{"formula": "Ge7CO16", "sg": "P1", "case": "V_{Ge}, optimal growth conditions for forming the defect", "xc": "ML-r²SCAN with HSE06 band edges", "remark": "further charges may be stable", "formation energy for EF in the middle of the band gap [eV]": 6.26}
{"formula": "amorphous Al25Se45Te30", "xc": "ML-r²SCAN with HSE06's shift", "remark": "a learned potential made the glass; this method failed a lab check", "estimated optical band gap (Tauc) [eV]": 1.02}
{"formula": "P42/nmc HfO2(001) on Fd-3m Ge(100), fit 4", "xc": "ML-r²SCAN+rVV10 with HSE06 band edges", "VBO (HfO2 relative to Ge) [eV]": -4.69}
{"formula": "Ni3Hf on a-Al2O3", "xc": "ML-DFT-r2SCAN", "remark": "a learned potential made the glass", "work of separation with slabs frozen at the interface geometry [J/m²]": 2.12}
{"formula": "RbInS2", "sg": "R-3m", "case": "(10-14) surface", "xc": "ML-DFT-r2SCAN", "E_vac − E_VBM [eV]": 4.90}
{"formula": "La2CaO4", "sg": "Pnma", "xc": "ML-DFT-r2SCAN", "average linear thermal expansivity at T = 300 K [×10⁻⁶ K⁻¹]": 13.3}
{"formula": "β-Ga2O3/β-Al1.25Ga0.75O3 interface grown on β-Al1.25In0.5Ga0.25O3(010)", "xc": "an ML model of a dielectric-dependent hybrid+SOC", "remark": "this method failed a lab check", "CBO (β-Al1.25Ga0.75O3 relative to β-Ga2O3) [eV]": 1.27}
{"formula": "Sn2BeMgAs4", "sg": "I-4", "case": "N_{Sn}", "xc": "ML-DFT-HSE06", "remark": "further charges may be stable", "ε(0/+1) − Ev [eV]": 0.44}
{"formula": "K15Ga6BiPt2", "sg": "Cm", "xc": "ML-r²SCAN+rVV10", "formation energy per atom [eV atom⁻¹]": -0.22}
{"formula": "amorphous silicon tantalum oxynitride (Ta/(Si+Ta) = 0.19, N/(N+O) = 0.23)", "xc": "ML-DFT-HSE06", "remark": "a learned potential made the glass", "estimated electronic gap counting tail states [eV]": 3.51}
{"formula": "B-type pentoxide-type niobium pentoxide (100)–thallium(0001) interface", "xc": "ML-r²SCAN+rVV10 with HSE06 band edges", "electron Schottky barrier [eV]": 0.30}
{"formula": "thallium(10-10) contact to single-layer h-BN", "xc": "ML-r²SCAN+rVV10 with HSE06 band edges", "remark": "this method failed a lab check", "electron Schottky barrier [eV]": 2.29}
{"formula": "strontium hydroxide bromide", "sg": "P63mc", "xc": "an ML model of an optimally tuned hybrid with spin-orbit coupling", "estimated band gap [eV]": 7.52}
{"formula": "InMg2LiF8", "sg": "P2/c", "xc": "ML-DFT-HSE06", "estimated band gap [eV]": 7.50}
{"formula": "In0.75Ga0.25As/Al0.25Ga0.75As0.6875Sb0.3125 interface grown on GaSb(001)", "xc": "ML-HSE06+SOC", "remark": "this method failed a lab check", "CBO (Al0.25Ga0.75As0.6875Sb0.3125 relative to In0.75Ga0.25As) [eV]": 0.54}
{"formula": "Gd3NbO7(100)/boron arsenide (110)", "xc": "ML-r²SCAN+rVV10 with HSE06 band edges", "remark": "4f levels left out", "VBO (Gd3NbO7 relative to BAs) [eV]": -3.04}